Estimated by a model fitted to DFT

1. cubic LaRu2 (111)/tetragonal cobalt distannide (100) interface: estimated r2SCAN+rVV10 work of separation 2.61 J m⁻²
2. titanium disilicide (010) (Fddd)/orthorhombic iron diselenide (001) interface: estimated r2SCAN+rVV10 (remark: this method failed a lab check: work of separation) work of separation 2.36 J m⁻²